Values estimated by a neural network for known or invented materials (not simulated directly).

[ML-r²SCAN+rVV10 with HSE06 band edges] P4/nmm LaCuOSe(102) on Fd-3m ZnCr2O4(100): valence offset (film less substrate) = 1.83 eV
[ML-r²SCAN+rVV10 with HSE06 band edges] Te2O5(001) with a monoclinic HfZrO4(001) [ferroelectric hafnia (100)] overlayer: valence offset (film less substrate) = -0.18 eV
[ML-r²SCAN+rVV10 with HSE06 band edges] InP(100) with a SrTiO3(110) overlayer: valence offset (film less substrate) = -2.48 eV
[ML-r²SCAN+rVV10 with HSE06 band edges] rhombohedral Ga2O3(0001) with an Ag3PS4(010) overlayer: valence offset (film less substrate) = 1.54 eV
[ML-r²SCAN+rVV10 with HSE06 band edges] BaSnO3(100) with a KLaTe2(10-14) overlayer, lattice match 3: valence offset (film less substrate) = 2.66 eV
[ML-r²SCAN+rVV10 with HSE06 band edges] CdSiAs2(110) with a ZnGeAs2(100) overlayer: valence offset (film less substrate) = 0.28 eV
[ML-r²SCAN+rVV10 with HSE06 band edges] Xe(111) with a ZnF2(110) overlayer: valence offset (film less substrate) = -2.40 eV
[ML-r²SCAN+rVV10 with HSE06 band edges] R-3m Sb2Te2Se(0001) on F-43m AlSb(110): valence offset (film less substrate) = 0.00 eV
[ML-r²SCAN+rVV10 with HSE06 band edges] KTmS2(0001) (R-3m) with a ZnSe(110) overlayer (remark: 4f levels left out): valence offset (film less substrate) = -2.37 eV
[ML-r²SCAN+rVV10 with HSE06 band edges] SnO2(100) with an InAs(110) overlayer: valence offset (film less substrate) = 2.89 eV
[ML-r²SCAN+rVV10 with HSE06 band edges] TaON(100) with a MgIn2S4(100) overlayer: valence offset (film less substrate) = 0.51 eV
[ML-r²SCAN+rVV10 with HSE06 band edges] KNbO3(010) with a Na2HgO2(001) overlayer: valence offset (film less substrate) = 2.06 eV
[ML-r²SCAN+rVV10 with HSE06 band edges] I4/mmm Bi2O2Te(103) on Fd-3m Si(100): valence offset (film less substrate) = -0.04 eV
[ML-r²SCAN+rVV10 with HSE06 band edges] ZnCr2O4(100) with a Bi2OS2(001) overlayer: valence offset (film less substrate) = 1.27 eV
[ML-r²SCAN+rVV10 with HSE06 band edges] ScF3(100) with a K2HgO2(001) overlayer: valence offset (film less substrate) = 6.54 eV
[ML-r²SCAN+rVV10 with HSE06 band edges] AlSb(110) with a NaCl(100) overlayer: valence offset (film less substrate) = -4.09 eV
[ML-r²SCAN+rVV10 with HSE06 band edges] Ge(110) with a TiO2(100) (P42/mnm) overlayer: valence offset (film less substrate) = -2.99 eV
[ML-r²SCAN+rVV10 with HSE06 band edges] Pnma BaCu2S2(001) on F-43m InP(110): valence offset (film less substrate) = 0.34 eV
[ML-r²SCAN+rVV10 with HSE06 band edges] P63/m Ba4Ta2O9(0001) on R-3m NaInS2(10-14): valence offset (film less substrate) = -0.39 eV
[ML-r²SCAN+rVV10 with HSE06 band edges] TaON(100) with a Ca2PI(10-14) overlayer, lattice match 2: valence offset (film less substrate) = 2.10 eV
[ML-r²SCAN+rVV10 with HSE06 band edges] P-3m1 CaMg2Bi2(10-11) on Pnma CaTiO3(010): valence offset (film less substrate) = 4.26 eV
[ML-r²SCAN+rVV10 with HSE06 band edges] BaSe3(001) with a PtP2(100) overlayer: valence offset (film less substrate) = 0.45 eV
[ML-r²SCAN+rVV10 with HSE06 band edges] Zn2SnO4(010) [spinel (110)] with a BaGeF6(01-12) overlayer, lattice match 3: valence offset (film less substrate) = -3.65 eV
[ML-r²SCAN+rVV10 with HSE06 band edges] ZnO(11-20) with a TlCl(100) overlayer: valence offset (film less substrate) = 0.92 eV